| Crystal | Functional | Remark | Result |
|---|---|---|---|
| Al0.125Ga0.875As0.8125Sb0.1875/InxAl1−xAs (x = 0.125) heterostructure (substrate: GaAs0.875P0.125(001)) | ML-HSE06 with spin–orbit coupling | this method failed a lab check | conduction band lineup (In0.125Al0.875As measured from Al0.125Ga0.875As0.8125Sb0.1875) -0.06 eV |
| In0.4375Ga0.5625P/Hg0.3125Mg0.6875S0.9375Te0.0625 on GaAs(110) | ML-HSE06 with spin–orbit coupling | this method failed a lab check | conduction band lineup (Hg0.3125Mg0.6875S0.9375Te0.0625 measured from In0.4375Ga0.5625P) -0.47 eV |
| Al0.875Ga0.125As0.875Sb0.125/In0.3125Al0.6875As0.1875P0.8125 heterostructure (substrate: GaAs(001)) | ML-HSE06 with spin–orbit coupling | this method failed a lab check | conduction band lineup (In0.3125Al0.6875As0.1875P0.8125 measured from Al0.875Ga0.125As0.875Sb0.125) -0.10 eV |
| In0.6875Ga0.3125As0.875P0.125/Zn0.6875Mg0.3125S0.5Te0.5 heterostructure (substrate: InP(001)) | ML-HSE06 with spin–orbit coupling | this method failed a lab check | conduction band lineup (Zn0.6875Mg0.3125S0.5Te0.5 measured from In0.6875Ga0.3125As0.875P0.125) 1.09 eV |
| InP/HgxCd1−xS (x = 0.1875) heterostructure (substrate: ZnSe0.75Te0.25(110)) | ML-HSE06 with spin–orbit coupling | this method failed a lab check | conduction band lineup (Hg0.1875Cd0.8125S measured from InP) -0.51 eV |
| In0.6875Al0.3125As0.25P0.75/In0.4375Al0.0625Ga0.5P heterostructure (substrate: GaAs(001)) | ML-HSE06 with spin–orbit coupling | this method failed a lab check | conduction band lineup (In0.4375Al0.0625Ga0.5P measured from In0.6875Al0.3125As0.25P0.75) 0.08 eV |
| AlxGa1−xN (x = 0.3125)/Mg0.125Cd0.1875Zn0.6875O heterostructure (substrate: ZnO(0001)) | ML-HSE06 with spin–orbit coupling | this method failed a lab check | conduction band lineup (Mg0.125Cd0.1875Zn0.6875O measured from Al0.3125Ga0.6875N) -0.94 eV |
| Si1−xGex (x = 0.75)/Si1−xGex (x = 0.71875) heterostructure (substrate: GaAs0.5Sb0.5(001)) | ML-HSE06 with spin–orbit coupling | this method failed a lab check | conduction band lineup (Si0.28125Ge0.71875 measured from Si0.25Ge0.75) -0.01 eV |
| GaAs/Al0.9375Ga0.0625As0.9375P0.0625 heterostructure (substrate: Al0.375Ga0.625As(001)) | ML-HSE06 with spin–orbit coupling | this method failed a lab check | conduction band lineup (Al0.9375Ga0.0625As0.9375P0.0625 measured from GaAs) 0.10 eV |
| InP0.9375Sb0.0625/Al0.9375Ga0.0625As0.625Sb0.375 on GaAs(001) | ML-HSE06 with spin–orbit coupling | this method failed a lab check | conduction band lineup (Al0.9375Ga0.0625As0.625Sb0.375 measured from InP0.9375Sb0.0625) 0.35 eV |
| Cd0.25Mg0.75Te/Cd0.8125Mg0.1875S on Zn0.125Cd0.875Te(001) | ML-HSE06 with spin–orbit coupling | this method failed a lab check | conduction band lineup (Cd0.8125Mg0.1875S measured from Cd0.25Mg0.75Te) -1.21 eV |
| InxGa1−xP (x = 0.5625)/InxAl1−xP (x = 0.5625) heterostructure (substrate: GaAs(001)) | ML-HSE06 with spin–orbit coupling | this method failed a lab check | conduction band lineup (In0.5625Al0.4375P measured from In0.5625Ga0.4375P) 0.11 eV |
| InxAl1−xAs (x = 0.5625)/InP heterostructure (substrate: GaAs(110)) | ML-HSE06 with spin–orbit coupling | this method failed a lab check | conduction band lineup (InP measured from In0.5625Al0.4375As) -0.10 eV |
| Si1−xGex (x = 0.4375)/Si1−xGex (x = 0.28125) heterostructure (substrate: Si(110)) | ML-HSE06 with spin–orbit coupling | this method failed a lab check | conduction band lineup (Si0.71875Ge0.28125 measured from Si0.5625Ge0.4375) -0.04 eV |
| InxGa1−xSb (x = 0.125)/In0.125Al0.875As0.125Sb0.875 heterostructure (substrate: GaSb(110)) | ML-HSE06 with spin–orbit coupling | this method failed a lab check | conduction band lineup (In0.125Al0.875As0.125Sb0.875 measured from In0.125Ga0.875Sb) 0.48 eV |
| InxGa1−xAs (x = 0.875)/In0.5Al0.5As0.0625P0.9375 heterostructure (substrate: GaAs(001)) | ML-HSE06 with spin–orbit coupling | this method failed a lab check | conduction band lineup (In0.5Al0.5As0.0625P0.9375 measured from In0.875Ga0.125As) 0.77 eV |
| In0.6875Ga0.3125As0.8125P0.1875/In0.0625Ga0.9375P on GaAs(001) | ML-HSE06 with spin–orbit coupling | this method failed a lab check | conduction band lineup (In0.0625Ga0.9375P measured from In0.6875Ga0.3125As0.8125P0.1875) 0.51 eV |
| Zn0.25Mg0.75S0.1875Se0.8125/GaP1−xSbx (x = 0.5) heterostructure (substrate: In0.25Ga0.75As(001)) | ML-HSE06 with spin–orbit coupling | this method failed a lab check | conduction band lineup (GaP0.5Sb0.5 measured from Zn0.25Mg0.75S0.1875Se0.8125) 0.02 eV |
| Si1−xGex (x = 0.875)/Al0.6875Ga0.3125P0.8125Sb0.1875 heterostructure (substrate: Si0.5Ge0.5(001)) | ML-HSE06 with spin–orbit coupling | this method failed a lab check | conduction band lineup (Al0.6875Ga0.3125P0.8125Sb0.1875 measured from Si0.125Ge0.875) -0.24 eV |
| MgxZn1−xO (x = 0.3125)/GaN heterostructure (substrate: Al0.25Ga0.75N(0001)) | ML-HSE06 with spin–orbit coupling | this method failed a lab check | conduction band lineup (GaN measured from Mg0.3125Zn0.6875O) -0.08 eV |
| Al0.75Ga0.25As0.5625Sb0.4375/InxGa1−xAs (x = 0.5) heterostructure (substrate: InP(001)) | ML-HSE06 with spin–orbit coupling | this method failed a lab check | conduction band lineup (In0.5Ga0.5As measured from Al0.75Ga0.25As0.5625Sb0.4375) -0.94 eV |
| InxAl1−xAs (x = 0.375)/InxAl1−xP (x = 0.125) heterostructure (substrate: AlAs(001)) | ML-HSE06 with spin–orbit coupling | this method failed a lab check | conduction band lineup (In0.125Al0.875P measured from In0.375Al0.625As) -0.43 eV |
| Si1−xGex (x = 0.125)/Si1−xGex (x = 0.65625) heterostructure (substrate: Si0.375Ge0.625(001)) | ML-HSE06 with spin–orbit coupling | this method failed a lab check | conduction band lineup (Si0.34375Ge0.65625 measured from Si0.875Ge0.125) 0.50 eV |
| In0.3125Ga0.6875As/In0.375Al0.125Ga0.5As on In0.3125Ga0.6875As(001) | ML-HSE06 with spin–orbit coupling | this method failed a lab check | conduction band lineup (In0.375Al0.125Ga0.5As measured from In0.3125Ga0.6875As) 0.14 eV |
| In0.125Al0.875As0.4375P0.5625/Al0.1875Ga0.8125As0.8125Sb0.1875 heterostructure (substrate: In0.75Al0.25As(001)) | ML-HSE06 with spin–orbit coupling | this method failed a lab check | conduction band lineup (Al0.1875Ga0.8125As0.8125Sb0.1875 measured from In0.125Al0.875As0.4375P0.5625) -0.11 eV |
| AlN/In0.25Al0.625Ga0.125N heterostructure (substrate: Al0.1875Ga0.8125N(0001)) | ML-HSE06 with spin–orbit coupling | this method failed a lab check | conduction band lineup (In0.25Al0.625Ga0.125N measured from AlN) -1.42 eV |
| GaSb/In0.5Ga0.5As0.4375Sb0.5625 heterostructure (substrate: In0.375Al0.4375Ga0.1875Sb(001)) | ML-HSE06 with spin–orbit coupling | this method failed a lab check | conduction band lineup (In0.5Ga0.5As0.4375Sb0.5625 measured from GaSb) -0.39 eV |
| InAs/In0.0625Ga0.9375As on InP(001) | ML-HSE06 with spin–orbit coupling | this method failed a lab check | conduction band lineup (In0.0625Ga0.9375As measured from InAs) 0.32 eV |
| In0.3125Ga0.6875P0.25Sb0.75/HgxCd1−xS (x = 0.125) heterostructure (substrate: InP(110)) | ML-HSE06 with spin–orbit coupling | this method failed a lab check | conduction band lineup (Hg0.125Cd0.875S measured from In0.3125Ga0.6875P0.25Sb0.75) -0.63 eV |
| InxGa1−xAs (x = 0.25)/InAs1−xPx (x = 0.625) heterostructure (substrate: GaAs0.25P0.75(001)) | ML-HSE06 with spin–orbit coupling | this method failed a lab check | conduction band lineup (InAs0.375P0.625 measured from In0.25Ga0.75As) -0.26 eV |
| ZnSe/InP on GaSb(001) | ML-HSE06 with spin–orbit coupling | this method failed a lab check | conduction band lineup (InP measured from ZnSe) -0.22 eV |
| AlxGa1−xSb (x = 0.375)/InxGa1−xP (x = 0.9375) heterostructure (substrate: InP(001)) | ML-HSE06 with spin–orbit coupling | this method failed a lab check | conduction band lineup (In0.9375Ga0.0625P measured from Al0.375Ga0.625Sb) -0.60 eV |